These calculated values have been blurred a little, so none is exact

Calculations on He interstitial migration in zinc-blende aluminium arsenide (neutral) with approximate DFT-r2SCAN yield a three-dimensional migration energy of 0.79 eV.

With approximate DFT-r2SCAN, we obtain for Ca interstitial migration in ordered zinc-blende InGaAs2 (+2 charge state) a migration energy barrier E_m parallel to the (0 0 1) plane of 1.44 eV.